These calculated values have been blurred a little, so none is exact

formula  space group  system  method  remark  result
wurtzite GaN  -  Al replacing a Ga atom paired with S at a N site  approximate HSE06  -  binding energy (positive if they attract) (Al_Ga(0) + S_N(+1) → Al_Ga–S_N(+1)) 0.16 eV
4H-SiC  P63mc  complex of Al on the Si site and P on the C site  approximate HSE06  -  equilibrium binding energy at the conduction band's bottom 0.6 eV
monoclinic HfO2  -  W at a Hf site paired with an O_i interstitial  approximate HSE06  the host may rearrange around W_Hf–O_i(-4)  binding energy (positive if they attract) (W_Hf(-1) + O_i(-2) + e⁻ → W_Hf–O_i(-4)) 0.37 eV